Estimates for ideal, clean interfaces

a film of SrHCl(001) on InGaO3(11-20) was studied in ML-predicted r2SCAN+rVV10, where its separation work equals 0.81 J/m2.

a film of Cu3Au(111) on Ti2AlN(0001) was studied in ML-predicted r2SCAN+rVV10, where its separation work equals 4.23 J/m2.

a film of BaCu2S2(101) on AgScSe2(10-10) was studied in ML-predicted r2SCAN+rVV10, where its separation work equals 1.59 J/m2.

a film of LuMg(110) on HfSiO4(101) was studied in ML-predicted r2SCAN+rVV10 (remark: this method failed a lab check: work of separation), where its separation work equals 2.21 J/m2.

Within ML-predicted r2SCAN+rVV10, P4/nmm NdOCl(001) on Cmc21 SrBi2Ta2O9(100) is found to have a separation work of 0.8 J/m2.

Within ML-predicted r2SCAN+rVV10, P-6m2 TaN(10-11) on Pm-3m YbIn(110) is found to have a separation work of 2.85 J/m2.

a film of MnPt(001) on CaMg2Bi2(0001) was studied in ML-predicted r2SCAN+rVV10 (remark: this method failed a lab check: work of separation), where its separation work equals 1.79 J/m2.

a film of CuPN2(101) on Cu2CdGeTe4(001) was studied in ML-predicted r2SCAN+rVV10, where its separation work equals 1.55 J/m2.

Within ML-predicted r2SCAN+rVV10, a film of PbSe(100) on BaBr2(100) is found to have a separation work of 0.29 J/m2.

Within ML-predicted r2SCAN+rVV10, Pm-3m SrMg(111) on Pm-3m TiRu(100) is found to have a separation work of 3.09 J/m2.

a film of LaMg3(111) on AlTi4N3(0001) was studied in ML-predicted r2SCAN+rVV10, where its separation work equals 2.62 J/m2.

Within ML-predicted r2SCAN+rVV10, a film of LiB3O5(210) on CaPdF6(01-12) is found to have a separation work of 0.6 J/m2.